## Hf2InGa2 (space group No. 127)
ML-r2SCAN results
unscreened plasma frequency: 3.09 eV

## AlRhGa5 (space group No. 12)
ML-r2SCAN results
unscreened plasma frequency: 5.31 eV

## SrPdZn11 (space group No. 12)
ML-r2SCAN results
unscreened plasma frequency: 5.49 eV

## Ni2Ag4Ga5 (space group No. 71)
ML-r2SCAN results
unscreened plasma frequency: 5.36 eV

## CoPdFeSn (space group No. 216)
ML-r2SCAN results
unscreened plasma frequency: 5.84 eV

## Th5Cu10Sn6Ge4 (space group R-3m)
ML-r2SCAN results
unscreened plasma frequency: 2.45 eV

## Ta6CrAl (space group Pm-3)
ML-r2SCAN results
unscreened plasma frequency: 3.08 eV

## La4RuPt3 (space group No. 25)
ML-r2SCAN results
unscreened plasma frequency: 3.99 eV

## La5Bi3 (space group No. 193)
ML-r²SCAN+rVV10 results
unscreened plasma frequency: 2.22 eV

## Y3Ag2Ga3 (space group P2/c)
ML-r2SCAN results
unscreened plasma frequency: 2.95 eV

## Ti2VAl3 (space group No. 65)
ML-r2SCAN results
unscreened plasma frequency: 3.32 eV

## LaHfSn6 (space group No. 166)
ML-r2SCAN results
unscreened plasma frequency: 4.36 eV

## Tb6Ni2Hg (space group Immm)
ML-r2SCAN results
unscreened plasma frequency: 1.72 eV

## TbCu11Si (space group No. 12)
ML-r2SCAN results
unscreened plasma frequency: 4.81 eV

## Ba2Pd3SnSb4 (space group No. 115)
ML-r²SCAN+rVV10 results
unscreened plasma frequency: 3.45 eV

## FeCo6Ni (space group Amm2)
ML-r2SCAN results
unscreened plasma frequency: 6.71 eV